Machine-learning estimates, not calculations

SiC (space group F-43m, #216), migration of the Zr interstitial, 3C, charge state +1
functional: ML-r²SCAN
migration barrier: 1.93 eV

C (space group Fd-3m), N on C's site next to interstitial N
functional: ML-estimated HSE
binding energy (positive if they attract) (Fermi level at the conduction band's bottom): 1.94 eV

wurtzite AlN (space group P6<sub>3</sub>mc, #186), (Na<sub>Al</sub> + Si<sub>Al</sub>) complex
functional: estimated HSE
binding energy (positive if they attract) (Fermi level at mid-gap): 1.24 eV

HfZrO4 (space group Pc), Br on O's site next to Mn on Hf's site, an ordered alloy
functional: ML-predicted HSE
binding energy (positive if they attract) (Br_O(+2) + Mn_Hf(+1) → Br_O–Mn_Hf(+3)): 0.62 eV

alpha-Al<sub>2</sub>O<sub>3</sub> (space group R-3c, #167), (Sn<sub>Al</sub> + Ti<sub>Al</sub>) complex
functional: ML-HSE
binding energy (positive if they attract) (Sn_Al(-1) + Ti_Al(-1) → Sn_Al–Ti_Al(-2)): -0.02 eV

BN (space group F-43m), Fe on B's site next to Y on B's site
functional: ML-HSE
binding energy (positive if they attract) (Fe_B(+1) + Y_B(+1) → Fe_B–Y_B(+2)): 0.61 eV

c-Si, defect pair of the Be interstitial and the vanadium interstitial
functional: estimated HSE
remark: shallow levels aren't counted
transition level below conduction band (+1/0): 0.13 eV

monoclinic ZrO<sub>2</sub> (space group P2<sub>1</sub>/c, #14), (Be<sub>Zr</sub> + V<sub>O</sub>) complex
functional: surrogate HSE
remark: shallow levels aren't counted
transition level above valence band (+2/0): 1.17 eV